Surrogate-model predictions

formula; method; remark; work of separation [J/m²]
CoB (001)/RbYS₂ (0001) interface; surrogate r2SCAN+rVV10; this method failed a lab check: work of separation; 0.4